This document contains no calculations or measurements, only machine-learned estimates of what each named method would give. Some random noise has been added.

For a system consisting of C on a host lattice site at the buried interface of Hf5Si3-covered Si(111) (remark: an idealized interface), the surrogate r²SCAN energy of segregation (dopant at the optimal interface site minus dopant in the semiconductor) is -1.8 eV.
Entry for the Al-on-Si substitution at the Si(001) face beneath a layer of Zr5Pb3 (remark: an idealized interface): surrogate r²SCAN interface segregation energy = about -1.1 eV.
The surrogate r²SCAN result for the dopant segregation energy of ZrGe on SiGe(001) with an interstitial Au atom at the interface (remark: an idealized interface) is about -2.86 eV.
For an extra Ag atom between lattice sites sitting between the Ti (hcp) film and the Si(001) surface (remark: an idealized interface), the segregation energy (final minus initial energy as the dopant leaves the semiconductor interior for the best interface site) at the surrogate r²SCAN level of theory is -2.4 eV.
